In₀.₃₇₅Ga₀.₆₂₅As₀.₈₁₂₅Sb₀.₁₈₇₅/GaP₀.₁₂₅Sb₀.₈₇₅ heterojunction, (001) orientation, at the in-plane lattice constant of InP by ML-HSE06+SOC (remark: this method failed a lab check) -> valence band offset of In₀.₃₇₅Ga₀.₆₂₅As₀.₈₁₂₅Sb₀.₁₈₇₅ with respect to GaP₀.₁₂₅Sb₀.₈₇₅ -0.47 eV
Al₀.₅₆₂₅Ga₀.₄₃₇₅P/Al₀.₆₂₅Ga₀.₃₇₅As₀.₇₅Sb₀.₂₅ heterojunction, (110) orientation, at the in-plane lattice constant of GaAs by ML-HSE06+SOC (remark: this method failed a lab check) -> valence band offset of Al₀.₅₆₂₅Ga₀.₄₃₇₅P with respect to Al₀.₆₂₅Ga₀.₃₇₅As₀.₇₅Sb₀.₂₅ -0.81 eV